Approximate values from a learned model for materials that may not exist.

Calculations on a Si_Al center in AlN (space group P63mc) with ML-HSE (remark: further charges may be stable) yield a transition level above valence band (+1/0) of 5.41 eV.
With ML-HSE06, on the structure from r²SCAN+rVV10, we obtain for C14H12N2O5S (space group P21) an electronic permittivity in HSE06 of 2.93.